Predictions of a model fitted to DFT for possibly hypothetical materials (not simulated directly)

a-Y-Al-Nb-Sr-O-N (cation ratio Y:Al:Nb:Sr = 61:18:16:5, N/(N+O) = 0.17)
functional: ML-r2SCAN+rVV10
remark: a learned potential made the glass
energy of formation: -3.24 eV per atom

PrBi in Fm-3m
functional: ML-PBEsol
bulk resistivity at room temperature: 25.0 μΩ cm